These calculated values have been blurred a little, so none is exact

approximate HSE06 predicts that Ga on Si's site next to a vacancy of Si in 4H-SiC (P63mc) (remark: Ga_Si–v_Si can rearrange into a lower defect) has an E(2−/3−) - E$_{VBM}$ of 3.41 eV.

approximate HSE06 predicts that the $\mathrm{In_{Hf}}$-$\mathrm{F_{i}}$ associate in m-hafnium oxide (remark: In_Hf–F_i can rearrange into a lower defect; F_i can rearrange into a lower defect) has a pair binding energy ($\mathrm{In_{Hf}}^{-}$ + $\mathrm{F_{i}}^{-}$ ⇌ ($\mathrm{In_{Hf}}$–$\mathrm{F_{i}}$)$^{2-}$, positive means attraction) of 0.07 eV.